Ir(111) on MgTiO3(0001) (ilmenite structure) was studied in ML-r²SCAN+rVV10 (remark: this method failed a lab check), where its work of separation W_sep equals 0.83 J m-2.